# Predictions of a model fitted to DFT for known or invented materials (not calculations)

BaHfWO6 [Pnnm], at 300 K; ML-DFT (r2SCAN); coherences' conductivity κ_C as a percentage of total lattice thermal conductivity: 12.7
NbON (niobium(V) oxynitride) [P21/c]; ML-DFT (r2SCAN); Fröhlich polaron coupling constant for holes: 1.17
NbCu9B2S12 [P21/m]; ML-DFT (r2SCAN) (remark: probably metallic, and in good metals electrons carry most of the heat); minimum lattice contribution to the thermal conductivity: 0.83 W m⁻¹ K⁻¹
MoV3Pd2C2 [P3m1]; ML-DFT (r2SCAN); density of states at the Fermi energy: 0.76 per eV per atom
Y4Pd2GeAu [R-3m]; ML-DFT (r2SCAN); total DOS at the Fermi energy calculated with SOC: 0.528 per eV per atom
V2Fe3Rh [P63/mmc]; ML-DFT (r2SCAN); saturation magnetization: 0.632 T
AlCrO4F [Pca21]; ML-r2SCAN+rVV10; VB1–VB2 splitting in the spin channel of the VBM: 0.005 eV
RbYIn2F6 [R3]; ML-r2SCAN+rVV10 shifted to the HSE06 gap; Abbe coefficient: 16.8
Rb3Ba2SmAs6S16 [P1]; ML-r2SCAN and r2SCAN+rVV10; below-bandgap Fresnel reflectance: 0.151
RuVSbO6 [P42nm]; ML-r2SCAN+U shifted to the HSE06 gap; ordinary refractive index at 589 nm: 2.72
Mn2HfTaO8 [Cmmm]; ML-DFT (r2SCAN); absolute value of the spin polarization at E_F: 61.6 %
GeSe (germanium monoselenide) [Cmc21]; ML-r2SCAN+rVV10 and r2SCAN; peak electromechanical coupling k² of the shear thickness mode: 12.7 %